# Output of a DFT surrogate for known or invented materials (not first-principles results)

Within ML-HSE06, the (212) surface of SrY2F8 (P4/mmm, tetragonal) (from the bulk band edges) is found to have an ionization potential of 10.08 eV.
Within ML-HSE06, the (100) surface of SnO(SO4) (Pnma) (from the bulk band edges) is found to have an ionization potential of 9.80 eV.
The (11-20) surface of NiSnF6 (R-3, rhombohedral) (from the bulk band edges) was studied in ML-HSE06, where its ionization potential equals 10.85 eV.
Within ML-r²SCAN, the (010) surface of KYMo2O8 (Pbcn) (from the bulk band edges) is found to have an ionization potential of 6.07 eV.
The (01-14) surface of Sr2CaS3 (P-3m1, trigonal) (from the bulk band edges) was studied in ML-r²SCAN, where its ionization potential equals 4.80 eV.
Within ML-r2SCAN+rVV10, the (11-1) surface of Rh2GeS5 (C2/c, monoclinic) (from the bulk band edges) is found to have an ionization potential of 5.57 eV.
Within ML-HSE06, the (110) surface of Ba4Zn(CN2)4F2 (P2_1, monoclinic) (from the bulk band edges) is found to have an ionization potential of 5.66 eV.
Within ML-r²SCAN, the (20-1) surface of Mg3Mn2Be2N6 (C2/m) (from the bulk band edges) is found to have an ionization potential of 3.81 eV.
Within ML-HSE06, the (032) surface of SrBiNiS3 (P2_1/m, monoclinic) (from the bulk band edges) is found to have an ionization potential of 5.00 eV.
Within ML-HSE06, the (20-21) surface of RbAmO2(CO3) (P6_3/mmc, hexagonal) (from the bulk band edges) is found to have an ionization potential of 6.34 eV.
Within ML-r²SCAN, the (30-32) surface of KSb3O4Br2 (P-62m, hexagonal) (from the bulk band edges) is found to have an ionization potential of 5.67 eV.
Within ML-r²SCAN, the (311) surface of La2NiO4 (Cmce) (from the bulk band edges) is found to have an ionization potential of 4.61 eV.
Within ML-HSE06, the (301) surface of C29H32N4O4 (I-4, tetragonal) (from the bulk band edges) is found to have an ionization potential of 6.00 eV.
The (001) surface of SbOF (P4/nmm, tetragonal) (from the bulk band edges) was studied in ML-r²SCAN, where its ionization potential equals 5.89 eV.
Within ML-HSE06, the (001) surface of MoO3 (P-42_1m, tetragonal) (from the bulk band edges) is found to have an ionization potential of 8.66 eV.
Within ML-HSE06, the (10-11) surface of Ba3(BO3)2 (R-3c) (from the bulk band edges) is found to have an ionization potential of 4.77 eV.